ZnSiP2 [I-42d] by ML-r2SCAN → electron DOS effective mass 0.51 m0
Al₁₅O₁₆ [C2/m, No. 12] by ML-r2SCAN+U → electron DOS effective mass 1.74 m0
La2Sn2O5 [P-4m2] by ML-r2SCAN+rVV10 → electron DOS effective mass 0.90 m0
RbMgCl₃ [P6₃/mmc, No. 194] by ML-r2SCAN+rVV10 → electron DOS effective mass 0.36 m0
InSnGeAs₂Pt [P4/nmm, No. 129] by ML-r2SCAN+rVV10 → electron DOS effective mass 0.58 m0
CsK₂Ca₂Br₇ [I4/mmm, No. 139] by ML-r2SCAN+rVV10 → electron DOS effective mass 0.41 m0
CsAcCoO4 [P21/m] by ML-r2SCAN+U → electron DOS effective mass 19.0 m0
CuAl₈W₇O₃₂ [C2, No. 5] by ML-r2SCAN+U → electron DOS effective mass 8.2 m0
ordered KNa₀.₂₅Li₀.₇₅PuCl₆ [P2₁/c, No. 14] by ML-r2SCAN+rVV10 → electron DOS effective mass 13.5 m0
SrMg₇S₈O₂₄ [Cm, No. 8] by ML-r2SCAN → electron DOS effective mass 6.2 m0
K₂RbF₃ [Immm, No. 71] by ML-r2SCAN → electron DOS effective mass 0.53 m0
LiBiGeO₂S [C2/m, No. 12] by ML-r2SCAN → electron DOS effective mass 0.73 m0
ordered Al₁.₂In₀.₈Se₁.₂S₁.₈ [P2₁/m, No. 11] by ML-r2SCAN → electron DOS effective mass 0.37 m0
ErCrInB2O9 [C2/c] by ML-r2SCAN → electron DOS effective mass 10.2 m0
YAgZnH₆ [P3̄1c, No. 163] by ML-r2SCAN → electron DOS effective mass 1.18 m0
AlMoO₄F [C2/m, No. 12] by ML-r2SCAN → electron DOS effective mass 5.7 m0